Q: What does ML-r²SCAN give for aluminum silicon yttrium oxynitride glass (Si/(Al+Si+Y) = 0.4, Y/(Al+Si+Y) = 0.03, N/(N+O) = 0.4) (remark: a learned potential made the glass)?
A: The formation energy is -2.25 eV/atom.

Q: What does ML-r²SCAN give for lanthanum silicon oxynitride glass (Si/(La+Si) = 0.42, N/(N+O) = 0.16) (remark: a learned potential made the glass)?
A: The formation energy is -3.10 eV/atom.

Q: What does ML-r2SCAN+D3 give for Ge0.29Si0.16Sb0.1Se0.45 glass (remark: a learned potential made the glass)?
A: The formation energy is -0.12 eV/atom.

Task: estimate the ML-r2SCAN+D3 result for Ga0.1Sb0.08S0.82 glass (remark: a learned potential made the glass).
Answer: formation energy -0.12 eV/atom

Q: What does ML-r2SCAN+D3 give for Ga0.09Ge0.12Te0.79 glass (remark: a learned potential made the glass)?
A: The formation energy is 0.01 eV/atom.

Q: What does ML-r²SCAN give for amorphous Ti67As20Y13 oxide (remark: a learned potential made the glass)?
A: The formation energy is -2.74 eV/atom.

Task: estimate the ML-r²SCAN result for amorphous Al48Mg41Si11 oxide (remark: a learned potential made the glass).
Answer: formation energy -3.00 eV/atom

Task: estimate the ML-r²SCAN result for Si0.62La0.34Ti0.04O1.83 glass (remark: a learned potential made the glass).
Answer: formation energy -3.23 eV/atom

Task: estimate the ML-r²SCAN result for scandium silicon aluminum oxynitride glass (Si/(Sc+Si+Al) = 0.39, Al/(Sc+Si+Al) = 0.19, N/(N+O) = 0.32) (remark: a learned potential made the glass).
Answer: formation energy -2.62 eV/atom

Q: What does ML-r²SCAN give for amorphous Ta38Y36Sc14Si12 oxide (remark: a learned potential made the glass)?
A: The formation energy is -3.32 eV/atom.

Q: What does ML-r²SCAN give for amorphous Si50Ti50 oxynitride with 36% N (remark: a learned potential made the glass)?
A: The formation energy is -2.20 eV/atom.

Task: estimate the ML-r2SCAN+D3 result for Ge0.13Si0.1Te0.77 glass (remark: a learned potential made the glass).
Answer: formation energy 0.06 eV/atom

Task: estimate the ML-r²SCAN result for tantalum silicon magnesium oxynitride glass (Si/(Ta+Si+Mg) = 0.26, Mg/(Ta+Si+Mg) = 0.12, N/(N+O) = 0.15) (remark: a learned potential made the glass).
Answer: formation energy -2.62 eV/atom

Q: What does ML-r²SCAN give for amorphous Sr55Si40Sc5 oxide (remark: a learned potential made the glass)?
A: The formation energy is -3.20 eV/atom.

Task: estimate the ML-r²SCAN result for amorphous Sb91Sr5Sc4 oxynitride with 20% N (remark: a learned potential made the glass).
Answer: formation energy -1.51 eV/atom

Q: What does ML-r²SCAN give for Si0.78Y0.16Ta0.06O1.95 glass (remark: a learned potential made the glass)?
A: The formation energy is -3.04 eV/atom.

Q: What does ML-r2SCAN+D3 give for Ge0.19Si0.31Te0.5 glass (remark: a learned potential made the glass)?
A: The formation energy is 0.06 eV/atom.

Task: estimate the ML-r2SCAN+D3 result for Si0.33Te0.33Se0.34 glass (remark: a learned potential made the glass).
Answer: formation energy -0.19 eV/atom

Task: estimate the ML-r²SCAN result for Sc0.47Mg0.45Ta0.08O1.35 glass (remark: a learned potential made the glass).
Answer: formation energy -3.17 eV/atom

Task: estimate the ML-r²SCAN result for Si0.49Ta0.38Al0.13O2.12 glass (remark: a learned potential made the glass).
Answer: formation energy -2.94 eV/atom

Task: estimate the ML-r2SCAN+D3 result for Ge0.15Si0.16Te0.6Se0.09 glass (remark: a learned potential made the glass).
Answer: formation energy 0.00 eV/atom

Task: estimate the ML-r²SCAN result for amorphous Al56Si28Sc16 oxynitride with 33% N (remark: a learned potential made the glass).
Answer: formation energy -2.48 eV/atom

Q: What does ML-r²SCAN give for lanthanum silicon yttrium oxynitride glass (Si/(La+Si+Y) = 0.4, Y/(La+Si+Y) = 0.12, N/(N+O) = 0.37) (remark: a learned potential made the glass)?
A: The formation energy is -2.67 eV/atom.

Q: What does ML-r2SCAN+D3 give for amorphous Si12Sb88 (remark: a learned potential made the glass)?
A: The formation energy is 0.00 eV/atom.